## SrCrSi₄Te₁₀ (P4/ncc)
ML-r2SCAN+U results
vibrational free energy at 100 K: 19.1 meV atom⁻¹

## bilayer strontium ruthenate (Cmc2₁)
ML-r²SCAN results
vibrational free energy at 100 K: 51.7 meV atom⁻¹

## Ti₄Ca₂O₉ (Cc)
ML-r2SCAN+U results
vibrational free energy at 100 K: 64.9 meV atom⁻¹

## YMgF₅ (C2/c)
ML-r2SCAN+U results
vibrational free energy at 100 K: 50.8 meV atom⁻¹

## CdGeAsP (Cc)
ML-r²SCAN results
vibrational free energy at 100 K: 30.0 meV atom⁻¹

## Ca2ScGaS5 (Cmc21)
ML-r²SCAN results
vibrational free energy at 100 K: 36.1 meV atom⁻¹

## Zn₃Al₂Te₆ (R3)
ML-r²SCAN results
vibrational free energy at 100 K: 19.8 meV atom⁻¹

## orthorhombic rubidium perchlorate
ML-r²SCAN results
vibrational free energy at 100 K: 75.2 meV atom⁻¹

## Ca₂Co (P3̄1m)
ML-r²SCAN results
vibrational free energy at 100 K: 19.5 meV atom⁻¹

## Li₄Be₃(PO₄)₃F (P6₃mc)
ML-r²SCAN results
vibrational free energy at 100 K: 100.8 meV atom⁻¹

## Ti3Zn8TeO17 (R-3m)
ML-r²SCAN results
vibrational free energy at 100 K: 62.4 meV atom⁻¹

## MgCaS₂ (I4̄2d)
ML-r²SCAN results
vibrational free energy at 100 K: 37.5 meV atom⁻¹

## Sr₂CoN₂ (I4/mmm)
ML-r²SCAN results
vibrational free energy at 100 K: 43.6 meV atom⁻¹

## HfCuGa (Fmmm)
ML-r²SCAN results
vibrational free energy at 100 K: 23.7 meV atom⁻¹

## La3FeO6 (Cmc21)
ML-r2SCAN+U results
vibrational free energy at 100 K: 50.4 meV atom⁻¹

## NaMnSnS₄ (Imma)
ML-r²SCAN results
vibrational free energy at 100 K: 33.6 meV atom⁻¹